Estimates from a network trained on simulations for known or invented materials

With ML-r²SCAN, we obtain for Si/Mg site exchange in Mg3Si in P4_2/n (charge: 0) a formation energy of a close antisite pair of 1.59 eV.